GaN(10-10)/RuZn₃ interface | ML-r²SCAN with HSE06 band edges (remark: this method failed a lab check) | n-type SBH: 1.33 eV
P-3m1 MgCl2(0001) on P63/m Si3N4(0001) | ML-r²SCAN+rVV10 with HSE06 band edges | VBM of MgCl₂ relative to Si₃N₄: -3.11 eV